Properties predicted by machine learning for possibly hypothetical materials (not calculations)

1. Mg6ZnNi8As2 (space group P-6m2): ML-r2SCAN single-crystal elastic constant C13 66 GPa